Estimates, from a fitted model

# ML-estimated fundamental gap [eV]; ML-estimated hardness [GPa]; ML-estimated atomic volume Ω [Å³]
F-43m ZnS0.79Se0.21: 3.3 1.9 20.3
Ag6Se4Zn: 0.8 0.75 21.4
AgCdGdSe3: 1.8 1.4 25.3
CdHfSe3: 1.4 1.8 25.0
Y1.9Ag0.1Se3: 1.9 3.0 25.5
CsInO6Sn2: 3.3 7.2 14.84
Ba2S6SmTa: 1.6 2.8 25.2
BO2SSm: 3.8 5.5 16.75
Cs2Sn0.97Ga0.03Br5.97: 2.8 0.71 35.6
P41212 Si0.92Ge0.08O2: 7.7 10 13.49
In2FeS3.54Se0.46: 1.3 2.8 22.5
AgNdSe2: 1.6 1.4 25.1
AlCl10Cs3KSc: 5.6 1.1 30.8
Ce2Ga3Na3O9: 3.1 6.6 13.36
Ag3Bi6IS10: 0.8 0.9 24.6
Hf0.99Ti0.01O2: 5.3 10 11.41
F-43m In0.5247Nb0.0053Ga0.37Al0.1As: 0.9 4.8 25.3
GeTe0.94Se0.06: 0.66 1.2 27.1
P4/nmm Ca0.96Ba0.04O: 6.6 5.7 14.26
PbMo0.71W0.29O4: 3.4 2.4 14.92
BiSe0.94S0.06I: 1.3 0.72 31.9
ZnAl1.4Ga0.6O4: 5.8 14 9.73
Cs2Si2Se5: 2.8 1.1 33.6
Ca2MoO5: 3.6 4.3 14.37
Immm BaY2Co0.9Cr0.1O5: 2.1 7.7 13.73
HgPrRbSe3: 2.4 1.2 30.5
CoH4C3SIN3: 2.9 1.9 14.82
Sr3NiRuO6: 0.8 8 13.42
Al0.9Y0.1N: 5.1 17 11.05
BH2Ir4S3: 1.5 7.1 13.56
AsCsSe4Sn: 1.7 0.8 32.5
Li0.98Zn0.02TaO3: 4.5 9 10.59